In place of calculations or measurements, all entries below give a machine-learned model's estimate of what the named method would yield. Some random noise has been added.

Here the sequential binding energy (energy with which the preformed neutral cluster holds one further neutral interstitial) for a single nickel interstitial trapped by the vacancy-centred SiV cluster in α-germanium is given by surrogate hybrid DFT (HSE06) as 3.7 eV.
Within the surrogate hybrid DFT (HSE06) approximation, the pairing energy for neutral pair from neutral constituents (isolated defects minus complex) for a B–Na defect pair (B_{Ge}–Na_{Ge}) in zinc blende Si0.5Ge0.5 (F-43m, atomically ordered alloy) takes the value about 0.7 eV.
The surrogate DFT (r2SCAN) value of the work of separation for Cu(111)/YB6(111) (calcium hexaboride type) with nitrogen impurities at 1.0e15 cm⁻² between film and substrate (remark: not checked against measurements) is 1.0 J m-2.
According to surrogate hybrid DFT (HSE06), the binding energy of the complex (energy released on pairing) for neutral pair from neutral constituents for the C$_{\mathrm{Si}}$-Ga$_{\mathrm{Si}}$ complex in zinc-blende Si$_{0.5}$Ge$_{0.5}$ (ordered alloy phase) equals about 0.2 eV.
Surrogate hybrid DFT (HSE06) puts the E_bind (neutral defects, > 0 is attractive) for the fluorine-tellurium pair (F_i–Te_O) in MgO (Fm-3m, No. 225) at 0.84 eV.
The entry for Zr in an interstitial position adjacent to Ga on the Ge site in zinc-blende SiGe (long-range-ordered alloy) records the surrogate hybrid DFT (HSE06) binding energy for neutral defects (energy cost of separating the pair) as about 1.59 eV.
In the surrogate DFT (r2SCAN) description of Al(001)/Mg-terminated KMgF3(001) (cubic perovskite type) with 0.50 ML of oxygen between film and substrate (remark: not checked against measurements), the relaxed film-substrate work of separation is 0.3 J m-2.
The value we adopt for the surrogate DFT (r2SCAN) segregation energy (best interface site versus semiconductor bulk, negative values favour pile-up) of platinum at an interstitial site in the interfacial region of La/Si(100) (remark: an idealized interface) is -2.6 eV.
When interstitial Au next to interstitial W in C (Fd-3m) is treated with surrogate hybrid DFT (HSE06), the complex binding energy (neutral defects, positive if bound) is about 3.20 eV.
Note that the surrogate DFT (r2SCAN) segregation energy for substitutional gallium at the interface that Ge(100) forms with V (remark: an idealized interface) is about -0.1 eV.
For reference, the surrogate hybrid DFT (HSE06) complex binding energy (neutral pair from neutral constituents, energy cost of separating the pair) for the (P(O) + Br(O)) complex in α-OSn (P4/nmm) is 1.21 eV.
Result for a Fe–B defect pair ($\mathrm{Fe_{i}}$–$\mathrm{B_{i}}$) in HfO$_2$ (Pca2$_1$), surrogate hybrid DFT (HSE06) level, binding energy (positive if they attract) (between neutral defects): 0.00 eV.
For interstitial molybdenum attached to a single Al2V defect in diamond-cubic Ge (Fd-3m) (remark: all defects neutral), the binding energy of the added interstitial at the surrogate hybrid DFT (HSE06) level of theory is 2.3 eV.
